trigonal La8Al24Bi3Au9 (P-3m1) was studied in ML-DFT (r2SCAN), where its shear modulus equals 47 GPa. orthorhombic Sr12Ca12Y4ErMg3 (Pbam) was studied in ML-DFT (r2SCAN), where its plasma frequency equals 1.6 eV. Within ML-DFT (r2SCAN), trigonal In4GeS7 (P-3m1) is found to have an electronic permittivity of 8. trigonal Mg2Al2S2Se3 (P-3m1) (at T = 300 K) was studied in ML-r2SCAN+rVV10, where its isotopically pure lattice thermal conductivity equals 9 W/(m K). Within an ML model of a dielectric-dependent hybrid + spin-orbit coupling, the La0.5Y0.5GaO3/SrHfO3 heterojunction, (001) orientation, at the in-plane lattice constant of LaScO3 (remark: this method failed a lab check) is found to have an electron barrier from the first layer into the second of 0.5 eV. Within ML-DFT (r2SCAN), La2H3C3BrO5 (Cmc21) is found to have a static dielectric constant of 10. Within ML-r2SCAN with HSE06's shift, (SiO2)0.734(P2O5)0.222(Al2O3)0.044 glass (remark: a learned potential made the glass; this method failed a lab check) is found to have an estimated Tauc gap of 7.7 eV. the Nb2PtSe7 bilayer was studied in ML-r2SCAN+rVV10 (remark: this method failed a lab check), where its work of separation equals 0.34 J/m². Ba5InBi4 (Cmcm) was studied in ML-r2SCAN+rVV10, where its estimated band gap equals 0.0 eV. Within ML-HSE06 + spin-orbit coupling, the Hg0.5Mg0.5Te/Hg0.5625Cd0.4375Te heterojunction, (001) orientation, at the in-plane lattice constant of CdTe (remark: this method failed a lab check) is found to have a hole barrier from the first layer into the second of -0.3 eV. Within ML-DFT (r2SCAN), a neutral Cu vacancy in Ba8Ir2Cu3 (C2/m) (Cu-rich) is found to have a formation energy of 0.0 eV. Within ML-r2SCAN+rVV10, the RuAl(110)/1L-PdS2 junction is found to have a unrelaxed work of separation of 2.8 J/m².